Output of a DFT surrogate for real and hypothetical materials (not first-principles results).

formula & symmetry & system & functional & remark & result \\
\hline
MoNb$_3$ & Fm$\bar{3}$m, #225 & Mo_Nb–Nb_Mo double antisite, charge: 0 & ML-DFT (r2SCAN) & - & formation energy of a close antisite pair -0.14 eV \\
NiAl(110) on lithiophosphate-type Li$_3$PO$_4$(010) & - & - & ML-r2SCAN+rVV10 & this method failed a lab check & work of interfacial separation per unit area 0.54 J/m² \\
(3 0 1)-oriented ErCaGeN$_3$ surface & C222$_1$, #20 & - & ML-r2SCAN+rVV10 & - & surface energy γ 1.74 J/m² \\
sulvanite-type Cu$_3$VSe$_4$(100) covered by tetragonal AlGaAs$_2$(001) [zincblende (100)] & - & - & ML-r2SCAN+rVV10 & this method failed a lab check & interface separation energy 0.97 J/m² \\
NaAg3O2 & P3121 & - & ML-DFT (r2SCAN) & - & high-frequency relative permittivity 6.14 \\
Ag$_4$TeSe$_2$ & C2/m, #12 & - & ML-GW (G0W0 from r2SCAN) & - & predicted bandgap energy 0.28 eV \\
HfHgO$_3$ & P2$_1$/m, #11 & - & ML-hybrid DFT (HSE06) & - & E$_f$ -2.21 eV per atom \\
NiAl(110) on Ta-terminated TaN(10$\bar{1}$2) (tungsten carbide type) & - & - & ML-r2SCAN+rVV10 & this method failed a lab check & work of interfacial separation per unit area 3.49 J/m² \\
Ge in Pd at 600 K & - & - & ML-DFT (r2SCAN) & - & GB segregation free energy -0.60 eV \\
Zn$_3$HgS$_4$ & P3c1, #158 & Hg_Zn–Zn_Hg double antisite, charge: 0 & ML-DFT (r2SCAN) & - & formation energy of a close antisite pair -0.11 eV \\
AgGa2Te4 & R-3m & (0001) surface & ML-r2SCAN+rVV10 & - & work function Φ 4.66 eV \\
Hg2GeSiP4 & I-4 & - & ML-DFT (r2SCAN) & - & static dielectric constant 17.3 \\
Ge$_{27}$As$_{10}$Al$_6$Ta$_{57}$ metallic glass & - & - & ML-r2SCAN+rVV10 & a learned potential made the glass & formation energy per atom -0.16 eV per atom \\
C28H24Cd2P6O12 & P-1 & - & ML-r2SCAN+rVV10 & - & electron band mass 6.2 m_0 \\
amorphous 92.9SiO$_2$–5.1ZrO$_2$–2B$_2$O$_3$ (mol%) & - & - & ML-DFT (r2SCAN) & a learned potential made the glass & DC dielectric constant 4.05 \\
AlMoP$_3$O$_{12}$ & P2$_1$/c, #14 & - & ML-r2SCAN+U & - & K$_0$ 64 GPa \\